Formula	Space group	Case	Method	Result
SnEu$_{2}$Br$_{6}$	R-3m, rhombohedral	-	ML-HSE06 hybrid DFT	estimated E$_{gap}$ 2.18 eV
SrBe4O5	Pnna	(102) surface, from the bulk band edges	ML-HSE06 hybrid DFT	ionization potential (IP) 6.59 eV